ML estimates for materials that may not exist (not calculations)

- a-Zr<sub>0.6</sub>Al<sub>0.4</sub>O<sub>0.83</sub>N<sub>0.65</sub>: ML-r2SCAN with HSE06's shift (remark: a learned potential made the glass; this method failed a lab check) predicted Tauc gap 3.39 eV
- a-SiO<sub>2</sub>-ZnO-MgO (molar ratio 45:34:21): ML-r2SCAN with HSE06's shift (remark: a learned potential made the glass; this method failed a lab check) predicted Tauc gap 4.38 eV
- a-Y<sub>2</sub>O<sub>3</sub>-CaO-Al<sub>2</sub>O<sub>3</sub> (molar ratio 71.9:24.6:3.5): ML-r2SCAN with HSE06's shift (remark: a learned potential made the glass; this method failed a lab check) predicted Tauc gap 5.14 eV
- a-TiO<sub>2</sub>-Y<sub>2</sub>O<sub>3</sub> (molar ratio 85.7:14.3): ML-r2SCAN with HSE06's shift (remark: a learned potential made the glass; this method failed a lab check) predicted Tauc gap 4.17 eV